Machine-learning estimates, not calculations

zincite (ZnO), nearest-neighbor pair of zinc at an oxygen site and a zinc atom occupying an oxygen site
functional: surrogate HSE06
binding energy (positive if they attract) (Zn_O(+4) + Zn_O(+4) → Zn_O–Zn_O(+8)): -2.89 eV